Compound; Theory; Remark; Electron barrier from the first layer into the second [eV]
interface of Ge with Al0.75Ga0.25As0.8125P0.1875, coherently strained to (001)-oriented ZnSe0.9375Te0.0625; ML-HSE06 + spin-orbit coupling; this method failed a lab check; 0.08
interface of Ga0.8125In0.1875As with Ga0.1875Al0.8125As, coherently strained to (001)-oriented GaAs; ML-HSE06 + spin-orbit coupling; this method failed a lab check; 0.39
interface of In0.6875Al0.3125As0.875P0.125 with Ge0.9375Si0.0625, coherently strained to (001)-oriented GaAs; ML-HSE06 + spin-orbit coupling; this method failed a lab check; 0.07
interface of Ga0.125In0.875As with In0.1875Al0.125Ga0.6875Sb, coherently strained to (001)-oriented In0.875Al0.125As; ML-HSE06 + spin-orbit coupling; this method failed a lab check; 1.00